# Values estimated by a neural network for possibly hypothetical materials

ML-r2SCAN+rVV10 run on triclinic Lu6PtCl10 (P-1, No. 2) finished: effective hole mass = 1.15 m₀